* Hg₀.₂₅Mg₀.₇₅S₀.₅₆₂₅Te₀.₄₃₇₅/In₀.₆₈₇₅Al₀.₃₁₂₅As₀.₂₅Sb₀.₇₅ heterojunction grown on AlAs₀.₃₇₅Sb₀.₆₂₅(110): ML-HSE06 with spin–orbit coupling (remark: this method failed a lab check) band offset CBM(second layer) − CBM(first layer) 0.1 eV
* Sr₃N₂ (strontium nitride) [C2/m]: ML-r2SCAN (remark: without LO-TO splitting) maximum zone-center phonon frequency (no LO-TO splitting) 424 cm⁻¹
* amorphous GeTeSe (atomic ratio Ge:Te:Se = 40:11:49): ML-r²SCAN+D3 (remark: a learned potential made the glass) predicted gap without tail states 1.4 eV
* Na3Si on amorphous HfO2: ML-r2SCAN (remark: a learned potential made the glass) work of separation with slabs frozen at the interface geometry 1.9 J m-2
* amorphous GaSiS (atomic ratio Ga:Si:S = 6:24:70): ML-r²SCAN+D3 (remark: a learned potential made the glass) formation energy -0.5 eV/atom
* CuLi₂O₄Zn₂ [P1]: ML-HSE06 electronic contribution to the dielectric constant 3.7
* Cu₂P₇ [C2/m]: ML-r2SCAN average linear thermal expansivity at T = 300 K 10 10⁻⁶/K
* AlSi₂Te₆ [C2/c]: ML-r²SCAN+rVV10 plasma energy 1.4 eV
* Dy₃Ga₅Si [P6̄2m], (213̄1) surface: ML-PBEsol surface energy γ 1.3 J m-2
* FRbS₂Th [P2₁/m], migration of the Rb interstitial, ion charge: 1, path: the easiest: ML-r²SCAN+rVV10 on a learned potential's paths diffusion energy barrier 0.3 eV
* La2MnRhSi4 [Amm2], (010) surface: ML-r2SCAN surface energy γ 1.3 J m-2
* Hg0.0625Mg0.9375Se/GaAs0.875Sb0.125 on In0.75Al0.25As(001): ML-HSE06 with spin–orbit coupling (remark: this method failed a lab check) band offset VBM(first layer) − VBM(second layer) -1.9 eV